# Estimates from a network trained on simulations for known or invented materials (not first-principles results)

Task: estimate the ML-r2SCAN+U result for SrNb2V7Pb21O48 (P21212, #18).
Answer: vibrational free energy at 298 K 11 meV per atom

Task: estimate the ML-r2SCAN+rVV10 result for YPSe3S (P-1, #2).
Answer: vibrational free energy at 298 K -19 meV per atom